Task: estimate the ML-DFT-r2SCAN result for Ni2Ga3 on H-terminated diamond(001).
Answer: interfacial energy σ 1.53 J/m2

Task: estimate the ML-DFT-r2SCAN result for TaC on CdS(0001).
Answer: interfacial energy σ 0.23 J/m2

Q: What does ML-DFT-r2SCAN give for Lu/InP(001)?
A: The interfacial energy σ is -3.23 J/m2.

Q: What does ML-DFT-r2SCAN give for Sr5Si3/H-terminated diamond(110)?
A: The interfacial energy σ is -0.29 J/m2.

Task: estimate the ML-DFT-r2SCAN result for Pt2Ge/6H-SiC(000-1).
Answer: interfacial energy σ 0.56 J/m2

Q: What does ML-DFT-r2SCAN give for ZrPd3/AlN(000-1)?
A: The interfacial energy σ is 2.03 J/m2.

Task: estimate the ML-DFT-r2SCAN result for ErH2 on SiGe(001).
Answer: interfacial energy σ 0.40 J/m2

Q: What does ML-DFT-r2SCAN give for WSi2/AlGaAs2(001)?
A: The interfacial energy σ is 2.10 J/m2.